Machine-learning estimates, not calculations

With estimated HSE06, we obtain for a Fe–O defect pair (Fe_{i}–O_{i}) in 4H-silicon carbide a complex binding energy (Fermi energy at mid-gap, positive = bound) of 1.02 eV. Calculations on Ti on Ga's site next to interstitial Cr in β-Ga2O3 [C2/m] with ML-HSE06 yield a complex binding energy (Fermi level at the host's own trapped hole's level, positive = bound) of -1.16 eV. With ML-HSE06, we obtain for S on N's site next to interstitial Co in wurtzite GaN [P63mc] a complex binding energy (neutral pair from neutral constituents, positive = bound) of -0.55 eV. Calculations on a B–N defect pair (B_{Hf}–N_{O}) in baddeleyite-type hafnium oxide with estimated HSE06 yield a complex binding energy (Fermi energy at mid-gap, positive = bound) of 0.13 eV. Calculations on a Pd–Co defect pair (Pd_{Si}–Co_{i}) in silicon (Si) with ML-estimated HSE06 yield a complex binding energy (Pd_{Si}′ + Co_{i}× -> (Pd_{Si}-Co_{i})′, positive = bound) of 1.17 eV.